Estimates from a network trained on simulations for possibly hypothetical materials (not simulated directly):

ML-r²SCAN run on Na3Cd2F7 (I4/mmm) finished: ab-plane hole mass = 1.25 mₑ
ML-r²SCAN run on Ca6N3Br2Cl (P-3m1) finished: ab-plane hole mass = 6.3 mₑ
ML-r²SCAN run on Ca8Y4CuW3O24 (I4/mmm) finished: ab-plane hole mass = 3.05 mₑ
ML-r2SCAN+rVV10 run on Tl2Zr(BO3)2 (R-3m) finished: ab-plane hole mass = 1.50 mₑ
ML-r2SCAN+rVV10 run on Ag2CaSnTe4 (I-42m) finished: ab-plane hole mass = 0.90 mₑ
ML-r2SCAN+rVV10 run on CsCaAs (P4/nmm) finished: ab-plane hole mass = 2.26 mₑ
ML-r2SCAN+rVV10 run on LiTlCdCl6 (P-31c) finished: ab-plane hole mass = 5.8 mₑ
ML-r2SCAN+rVV10 run on RaHCl (P4/nmm) finished: ab-plane hole mass = 2.26 mₑ
ML-r2SCAN+rVV10 run on Na2RbSn2Br7 (I4/mmm) finished: ab-plane hole mass = 0.113 mₑ
ML-r²SCAN run on RbCd(CO3)F (P-62m) finished: ab-plane hole mass = 5.5 mₑ
ML-r²SCAN run on Ba2AuScO4 (P4/mmm) finished: ab-plane hole mass = 1.49 mₑ
ML-r2SCAN+rVV10 run on NbTa3O10 (P-4m2) finished: ab-plane hole mass = 2.58 mₑ
ML-r2SCAN+U run on AcCuRuO6 (P312) finished: ab-plane hole mass = 5.7 mₑ
ML-r2SCAN+U run on Gd6MgAl4VO18 (P-3m1) finished: ab-plane hole mass = 9.1 mₑ
ML-r2SCAN+rVV10 run on RbSnF2Br (P4/mmm) finished: ab-plane hole mass = 0.52 mₑ
ML-r²SCAN run on BaCd2F6 (I4_1md) finished: ab-plane hole mass = 3.6 mₑ
ML-r2SCAN+rVV10 run on Ag2GaSbTe4 (I-4) finished: ab-plane hole mass = 0.58 mₑ
ML-r²SCAN run on MnTi4(PO4)6 (R-3) finished: ab-plane hole mass = 5.2 mₑ
ML-r²SCAN run on RbNaGa2H8 (R-3) finished: ab-plane hole mass = 3.3 mₑ
ML-r2SCAN+rVV10 run on Na2MnCdCl6 (I-4m2) finished: ab-plane hole mass = 2.19 mₑ
ML-r²SCAN run on CsKSb6O16 (P-42_1c) finished: ab-plane hole mass = 10.9 mₑ
ML-r²SCAN run on CaSiWS6 (P-31c) finished: ab-plane hole mass = 1.57 mₑ
ML-r2SCAN+rVV10 run on Pd7RhS8 (P-4) finished: ab-plane hole mass = 1.68 mₑ
ML-r2SCAN+rVV10 run on RbMnAs (P4/nmm) finished: ab-plane hole mass = 0.53 mₑ